Properties predicted by machine learning for possibly hypothetical materials (not calculations):

At the ML-hybrid DFT (HSE06) level, the (21-30) surface plane of hexagonal MgO [P6_3mc] (from the bulk band edges) shows an ionization energy of 6.57 eV. According to ML-hybrid DFT (HSE06), the (10-1) surface plane of monoclinic CsGaP4Si3 [P2_1/m] (from the bulk band edges) has an ionization energy of 4.11 eV. According to ML-DFT (r2SCAN), the (100) surface of BaGa2O4 [P21/c] (from the bulk band edges) has an ionization energy of 6.00 eV. According to ML-DFT (r2SCAN), the (11-1) surface plane of monoclinic Ba2InO6Ta [P2_1/c] (from the bulk band edges) has an ionization energy of 5.20 eV. According to ML-hybrid DFT (HSE06), the (10-1) surface plane of monoclinic CaGeO5Se [P2/m] (from the bulk band edges) has an ionization energy of 7.68 eV. At the ML-DFT (r2SCAN) level, the (10-10) surface plane of hexagonal Be3O4Sr [P6_322] (from the bulk band edges) shows an ionization energy of 5.45 eV. At the ML-hybrid DFT (HSE06) level, the (011) surface of ScTaO4 [P2/c] (from the bulk band edges) shows an ionization energy of 7.11 eV. According to ML-hybrid DFT (HSE06), the (12-31) surface plane of hexagonal O12RaSr2Y6 [P-6] (from the bulk band edges) has an ionization energy of 5.52 eV. At the ML-hybrid DFT (HSE06) level, the (11-1) surface plane of monoclinic Mn(SCN)2·4H2O [P2_1/c] (from the bulk band edges) shows an ionization energy of 6.12 eV. According to ML-r2SCAN+U, the (11-1) surface of MnSnF4 [P-1] (from the bulk band edges) has an ionization energy of 6.15 eV. At the ML-hybrid DFT (HSE06) level, the (001) surface plane of monoclinic In2O7V2 [C2/m] (from the bulk band edges) shows an ionization energy of 6.18 eV. At the ML-hybrid DFT (HSE06) level, the (116) surface plane of tetragonal AgIn2PS2 [I-4m2] (from the bulk band edges) shows an ionization energy of 5.89 eV. According to ML-hybrid DFT (HSE06), the (100) surface of C13H10I2N2O [Fmm2] (from the bulk band edges) has an ionization energy of 5.90 eV. According to ML-r2SCAN+rVV10, the (011) surface plane of orthorhombic GaK2LiP2 [Ibam] (from the bulk band edges) has an ionization energy of 3.85 eV. According to ML-DFT (r2SCAN), the (100) surface plane of tetragonal Ge2S3Se [P4_2/nmc] (from the bulk band edges) has an ionization energy of 6.00 eV. At the ML-DFT (r2SCAN) level, the (01-12) surface plane of rhombohedral Ba3BiO6Pr [R-3c] (from the bulk band edges) (remark: 4f levels left out) shows an ionization energy of 2.79 eV. At the ML-hybrid DFT (HSE06) level, the (011) surface plane of orthorhombic Al2Ba3N4 [P2_12_12_1] (from the bulk band edges) shows an ionization energy of 2.27 eV. According to ML-DFT (r2SCAN), the (131) surface of Li3Mg2USe6 [C2/m] (from the bulk band edges) has an ionization energy of 5.47 eV. According to ML-DFT (r2SCAN), the (10-11) surface of Sr2Mg2NbAl5Pt4O22 [P3m1] (from the bulk band edges) has an ionization energy of 5.92 eV. According to ML-DFT (r2SCAN), the (001) surface plane of orthorhombic La2O4SnTe [Pbcm] (from the bulk band edges) has an ionization energy of 4.30 eV. According to ML-DFT (r2SCAN), the (01-12) surface plane of trigonal AlBe2CuO4 [P-3m1] (from the bulk band edges) has an ionization energy of 4.89 eV. According to ML-DFT (r2SCAN), the (101) surface of CaSO4 [Pnma] (from the bulk band edges) has an ionization energy of 6.77 eV. According to ML-DFT (r2SCAN), the (310) surface plane of monoclinic CrO6Y2 [C2/c] (from the bulk band edges) has an ionization energy of 7.01 eV. At the ML-r2SCAN+U level, the (011) surface plane of monoclinic MnO6SrTe2 [P2_1/c] (from the bulk band edges) shows an ionization energy of 5.09 eV. According to ML-hybrid DFT (HSE06), the (100) surface plane of orthorhombic HoInSe5Sr2 [Cmc2_1] (from the bulk band edges) (remark: 4f levels left out) has an ionization energy of 5.48 eV. According to ML-hybrid DFT (HSE06), the (001) surface plane of monoclinic Ge2Mg2N3P [C2] (from the bulk band edges) has an ionization energy of 5.10 eV. According to ML-r2SCAN+rVV10, the (105) surface plane of tetragonal CaNa2S4U [I-4m2] (from the bulk band edges) has an ionization energy of 4.06 eV. According to ML-r2SCAN+U, the (001) surface plane of monoclinic As4Mo2O16Sr [P2_1/c] (from the bulk band edges) has an ionization energy of 7.91 eV. At the ML-hybrid DFT (HSE06) level, the (3-2-12) surface plane of rhombohedral MoO12Sm6 [R-3] (from the bulk band edges) (remark: 4f levels left out) shows an ionization energy of 6.69 eV. At the ML-hybrid DFT (HSE06) level, the (100) surface plane of monoclinic C7H6N2O3 [P2_1/c] (from the bulk band edges) shows an ionization energy of 6.28 eV. At the ML-hybrid DFT (HSE06) level, the (010) surface plane of monoclinic STe2Zn3 [Cc] (from the bulk band edges) shows an ionization energy of 5.80 eV. According to ML-hybrid DFT (HSE06), the (10-11) surface plane of rhombohedral Al2BaO4 [R-3c] (from the bulk band edges) has an ionization energy of 6.80 eV.